Surrogate-model predictions

ML-HSE06 predicts that Be on the Hf sublattice and an interstitial O atom side by side in HfZrO4 (Pc) (an ordered alloy) has a stabilization energy of the pair in Be_Hf(+1) + O_i(0) → Be_Hf–O_i(+1) of 2.05 eV. estimated HSE06 predicts that a single Ge atom replacing Zr and interstitial Li side by side in monoclinic ZrO2 has a fixed-charge binding energy for Ge_Zr(-2) + Li_i(+1) → Ge_Zr–Li_i(-1) of 0.85 eV. ML-HSE06 predicts that a nearest-neighbor pair of the O vacancy and substitutional C on the O sublattice in rutile SnO2 has a binding energy for E_F pinned at the conduction band's bottom of 1.1 eV. ML-HSE06 gives the Be_i defect in the first coordination shell of a single Ca atom replacing In in bixbyite In2O3 (Ia-3) a binding energy at E_F = mid-gap of 1.25 eV. ML-estimated HSE06 predicts that the F interstitial and a single P atom replacing S on neighbouring sites in 2H-MoS2 (P63/mmc) has a complex binding energy for total charge -2 of -0.27 eV. ML-predicted HSE06 predicts that the O_i defect in the first coordination shell of interstitial Ga in wurtzite GaN has a neutral binding energy of 2.78 eV. ML-predicted HSE06 predicts that Cl on O's site next to interstitial Co in alpha-Al2O3 (R-3c) has a binding energy (positive if they attract) (Fermi level at the conduction band's bottom) of 0.87 eV. surrogate HSE06 predicts that the Te_O substitutional defect directly beside the P-on-Si substitution in quartz (SiO2) (P3221) has a binding energy with the Fermi level at the valence band's top of -1.33 eV. ML-HSE06 gives Nb on Ga's site next to interstitial Be in β-Ga2O3 (C2/m) a fixed-charge binding energy for Nb_Ga(0) + Be_i(+2) → Nb_Ga–Be_i(+2) of 0.16 eV. ML-HSE06 predicts that a complex of Be substituting for In and a F atom at an interstitial site in zinc-blende InP (F-43m) has an energy lowering upon pairing, Be_In(-1) + F_i(+1) → Be_In–F_i(0) of 0.89 eV. ML-HSE06 gives the Br_C-Si_C complex in C (Fd-3m) an equilibrium binding energy at mid-gap of -0.15 eV. estimated HSE06 gives a nearest-neighbor pair of a Si_Ge substitution and Nb replacing a Ge atom in rutile GeO2 a binding energy with pair and constituents neutral of 0.11 eV. ML-predicted HSE06 gives Ca substituting for Si next to Pd substituting for Ge in zinc-blende SiGe (an ordered alloy) a pair binding energy (Ca_Si(0) + Pd_Ge(0) → Ca_Si–Pd_Ge(0)) of 1.09 eV. surrogate HSE06 predicts that Hf on Zr's site next to La on Si's site in zircon, ZrSiO4 has a binding energy of the +1 complex of 0.3 eV. ML-HSE06 gives La on the Hf sublattice directly beside the N interstitial in monoclinic HfO2 a neutral binding energy of 2.55 eV. estimated HSE06 gives Ba substituting for Hf immediately neighbouring Cu at an interstitial site in HfSiO4 (I41/amd) a binding energy (positive if they attract) (Ba_Hf(+1) + Cu_i(+2) → Ba_Hf–Cu_i(+3)) of 0.34 eV. ML-estimated HSE06 gives Cu on B's site next to O on N's site in c-BN a binding energy (Fermi level at the conduction band's bottom) of 2.28 eV. ML-estimated HSE06 gives one H atom in an interstitial position immediately neighbouring an interstitial Co atom in silicon a binding energy evaluated at mid-gap of 0.81 eV. estimated HSE06 predicts that a complex of Au replacing a Si atom and an O atom at an interstitial site in 4H-SiC has a complex binding energy for total charge -3 of 0.49 eV. estimated HSE06 gives Ga substituting for Mg as a nearest neighbour of Zn on the Mg sublattice in B1 MgO a neutral-state association energy of 0.2 eV. ML-estimated HSE06 predicts that the Si_As-O_i complex in zinc-blende GaAs has a complex binding energy with E_F at the valence band's top of 0.37 eV. ML-predicted HSE06 gives Nb substituting for Ti next to the Ta-on-Ti substitution in anatase (TiO2) a E_B (neutral) of -0.11 eV. ML-estimated HSE06 gives the Pd_Ge-Si_Ge pair in Ge-I a binding energy (positive if they attract) (Pd_Ge(-1) + Si_Ge(0) → Pd_Ge–Si_Ge(-1)) of 0.01 eV. surrogate HSE06 predicts that the Ti_In-O_i complex in In0.5Ga0.5As, with In and Ga in alternate (001) planes (the real alloy is mostly random) has a binding energy for E_F pinned at the conduction band's bottom of 0.39 eV. surrogate HSE06 predicts that a nearest-neighbor pair of a V_Si vacancy and a B atom occupying a Si site in beta-Si3N4 has a binding energy with pair and constituents neutral of 1.29 eV. ML-estimated HSE06 predicts that an empty Ga lattice site and one Ni atom in place of a host Ga atom on neighbouring sites in zinc-blende GaP has a binding energy (positive if they attract) (Ni_Ga(0) + v_Ga(0) → Ni_Ga–v_Ga(0)) of 0.47 eV. ML-estimated HSE06 gives the nearest-neighbour configuration of one Sn atom in place of a host Zn atom and interstitial Cl in sphalerite (ZnS) a complex binding energy with E_F at the conduction band's bottom of 0.41 eV. surrogate HSE06 predicts that a nearest-neighbor pair of a carbon interstitial and manganese substituting for aluminum in B3 AlAs has an equilibrium binding energy at the valence band's top of 0.37 eV. ML-predicted HSE06 gives the nearest-neighbour configuration of Mo on the Ca sublattice and the Sn-on-Ca substitution in fluorite CaF2 a binding energy of the complex formed via Mo_Ca(-1) + Sn_Ca(-1) → Mo_Ca–Sn_Ca(-2) of 1.16 eV. estimated HSE06 gives substitutional Sr on the Y site immediately neighbouring an extra F atom between lattice sites in cubic Y2O3 (Ia-3) a E_B (neutral) of 0.9 eV. surrogate HSE06 predicts that the W_B-V_As complex in zinc-blende BAs has a binding energy for W_B(+1) + v_As(-1) → W_B–v_As(0) of 3.14 eV. ML-predicted HSE06 gives interstitial Li directly beside an extra Mn atom between lattice sites in wurtzite AlN a charge-conserving binding energy for Li_i(+1) + Mn_i(-1) → Li_i–Mn_i(0) of 1.17 eV.